Estimates for ideal, clean interfaces

We ran estimated r²SCAN+rVV10 on cubic ZnS(100) on top of LaCuOS(102) and found that its ideal work of separation is 0.95 J/m². We ran estimated r²SCAN+rVV10 on Im-3m Nb(110) on I4/mmm Ca2ZnN2(110) (remark: this method failed a lab check: work of separation) and found that its ideal work of separation is 2.61 J/m². We ran estimated r²SCAN+rVV10 on SrTl(110) on top of SrBi<sub>2</sub>Ta<sub>2</sub>O<sub>9</sub>(110) (remark: this method failed a lab check: work of separation) and found that its ideal work of separation is 1.74 J/m². When NbGa<sub>3</sub>(101) on top of AgGaTe<sub>2</sub>(110) is calculated with estimated r²SCAN+rVV10 (remark: this method failed a lab check: work of separation), the ideal work of separation is 1.54 J/m². We ran estimated r²SCAN+rVV10 on ZrB<sub>12</sub>(110) on top of Cu<sub>6</sub>Sn<sub>5</sub>(001) and found that its ideal work of separation is 2.5 J/m². We ran estimated r²SCAN+rVV10 on HfSe<sub>3</sub>(001) on top of SiS<sub>2</sub>(010) and found that its ideal work of separation is 0.21 J/m². When Fm-3m Cs2SnCl6(100) on Fm-3m BaTe(100) is calculated with estimated r²SCAN+rVV10, the ideal work of separation is 0.2 J/m². We ran estimated r²SCAN+rVV10 on Cu(100) on top of Zr<sub>5</sub>Te<sub>4</sub>(110) and found that its ideal work of separation is 1.67 J/m². We ran estimated r²SCAN+rVV10 on MgI<sub>2</sub>(0001) on top of Sb<sub>2</sub>Te<sub>3</sub>(0001) and found that its ideal work of separation is 0.23 J/m². When Ca<sub>2</sub>Sn(100) on top of RbBr(100) is calculated with estimated r²SCAN+rVV10, the ideal work of separation is 0.58 J/m². When Te<sub>2</sub>O<sub>5</sub>(001) on top of hexagonal MoS<sub>2</sub>(0001) is calculated with estimated r²SCAN+rVV10, the ideal work of separation is 0.23 J/m². We ran estimated r²SCAN+rVV10 on CoSi<sub>2</sub>(110) on top of TaRu(101) and found that its ideal work of separation is 4.7 J/m². We ran estimated r²SCAN+rVV10 on Fm-3m Ac(111) on Cmcm Pd3S(111) and found that its ideal work of separation is 3.49 J/m². We ran estimated r²SCAN+rVV10 on rhombohedral BaTiO<sub>3</sub>(11-20) on top of BiInO<sub>3</sub>(100) and found that its ideal work of separation is 2.34 J/m². We ran estimated r²SCAN+rVV10 on TaAs<sub>2</sub>(20-1) on top of CaAl<sub>4</sub>O<sub>7</sub>(100) (remark: this method failed a lab check: work of separation) and found that its ideal work of separation is 0.67 J/m². We ran estimated r²SCAN+rVV10 on Y<sub>4</sub>C<sub>5</sub>(010) on top of La<sub>2</sub>O<sub>2</sub>S(0001) (remark: this method failed a lab check: work of separation) and found that its ideal work of separation is 1.52 J/m². When the Tl(0001)/Al-terminated 211 MAX-structured Ta<sub>2</sub>AlC(0001) interface is calculated with estimated r²SCAN+rVV10 (remark: this method has passed no lab check, and failed one on pairs that react), the ideal work of separation is 1.48 J/m². We ran estimated r²SCAN+rVV10 on AgGaS<sub>2</sub>(101) on top of Ba<sub>2</sub>ZrO<sub>4</sub>(001) and found that its ideal work of separation is 0.89 J/m². We ran estimated r²SCAN+rVV10 on the RuAl(110)/tugarinovite-structured MoO<sub>2</sub>(−101) interface (remark: this method has passed no lab check, and failed one on pairs that react) and found that its ideal work of separation is 1.92 J/m². When Fm-3m Pb(111) on C2/m TaAs2(20-1) is calculated with estimated r²SCAN+rVV10, the ideal work of separation is 1.32 J/m². We ran estimated r²SCAN+rVV10 on CoPt(101) on top of Pb(111) and found that its ideal work of separation is 2.29 J/m². We ran estimated r²SCAN+rVV10 on PdAs<sub>2</sub>(111) on top of Ru(0001) and found that its ideal work of separation is 3.43 J/m². We ran estimated r²SCAN+rVV10 on ZrS(001) on top of ScNbO<sub>4</sub>(110) (remark: this method failed a lab check: work of separation) and found that its ideal work of separation is 0.66 J/m². We ran estimated r²SCAN+rVV10 on Zn<sub>2</sub>SnO<sub>4</sub>(010) [spinel (110)] on top of CdSnAs<sub>2</sub>(110) and found that its ideal work of separation is 1.58 J/m². When Fdd2 Y3Ge5(001) on P21/c Pd7Se2(001) is calculated with estimated r²SCAN+rVV10, the ideal work of separation is 2.76 J/m². We ran estimated r²SCAN+rVV10 on Im-3m K(111) on Fm-3m Pt(111) and found that its ideal work of separation is 1.88 J/m². When PtGe<sub>2</sub>(110) on top of orthorhombic SrZrO<sub>3</sub>(001) is calculated with estimated r²SCAN+rVV10 (remark: this method failed a lab check: work of separation), the ideal work of separation is 1.29 J/m². We ran estimated r²SCAN+rVV10 on NdTe(100) on top of BeO(11-20) (remark: this method failed a lab check: work of separation) and found that its ideal work of separation is 0.67 J/m². We ran estimated r²SCAN+rVV10 on TiGa<sub>3</sub>(001) on top of Sb(0001) and found that its ideal work of separation is 1.28 J/m². We ran estimated r²SCAN+rVV10 on VFeSb(100) on top of LiI(110) and found that its ideal work of separation is 0.67 J/m². We ran estimated r²SCAN+rVV10 on the La(111)/zircon-structured ZrSiO<sub>4</sub>(100) interface (remark: this method failed a lab check: a work of adhesion's change between two substrates) and found that its ideal work of separation is 1.56 J/m². We ran estimated r²SCAN+rVV10 on Mo<sub>3</sub>Ga(110) on top of body-centered cubic W(110) and found that its ideal work of separation is 5.18 J/m².